A fitted model's guesses for materials that may not exist (not calculations):

| Formula | Method | Remark | Hole barrier from the first layer into the second [eV] |
|---|---|---|---|
| Si0.96875Ge0.03125/In0.6875Al0.3125P on Ge(110) | ML-HSE06 + SOC | this method failed a lab check | 0.40 |